Estimated by a model fitted to DFT

At the surrogate r2SCAN+rVV10 level, P63mc ZnO(11-20) on Pbca HfO2(011) shows an ideal work of separation of 1.6 J/m². According to surrogate r2SCAN+rVV10, a film of tetragonal Pd4Se(001) on cubic GaP(100) (remark: this method failed a lab check: work of separation) has an ideal work of separation of 3.6 J/m². According to surrogate r2SCAN+rVV10, a film of inverse perovskite Ti3InN(100) on FeB-type TiB(101) has an ideal work of separation of 4.5 J/m². At the surrogate r2SCAN+rVV10 level, a film of cubic GaP(110) on cubic KZnF3(100) shows an ideal work of separation of 1 J/m². At the surrogate r2SCAN+rVV10 level, a film of CsCl-type HoRh(111) on L12 NbRh3(111) shows an ideal work of separation of 3.8 J/m². According to surrogate r2SCAN+rVV10, R-3m Bi3Se4(0001) on R-3m Ca2AsI(0001) (remark: this method failed a lab check: work of separation) has an ideal work of separation of 0.2 J/m². According to surrogate r2SCAN+rVV10, the Hf(0001)/tetragonal zirconia-type ZrO2(101) interface (remark: this method failed a lab check: a work of adhesion's change between two substrates) has an ideal work of separation of 2.3 J/m². According to surrogate r2SCAN+rVV10, a film of anosovite-type Ta3N5(001) on orthorhombic Y3TaO7(100) has an ideal work of separation of 1.8 J/m². At the surrogate r2SCAN+rVV10 level, Pm-3m PbTiO3(110) on R-3m KPrO2(10-14) shows an ideal work of separation of 0.9 J/m². According to surrogate r2SCAN+rVV10, F-43m CdS(110) on Ama2 Sr2GeSe4(010) has an ideal work of separation of 0.8 J/m². At the surrogate r2SCAN+rVV10 level, a film of trigonal SnSe2(0001) on t-HfO2(001) shows an ideal work of separation of 0.3 J/m². At the surrogate r2SCAN+rVV10 level, a film of hexagonal Pt2B(0001) on cubic MgS(100) (remark: this method failed a lab check: work of separation) shows an ideal work of separation of 1.4 J/m².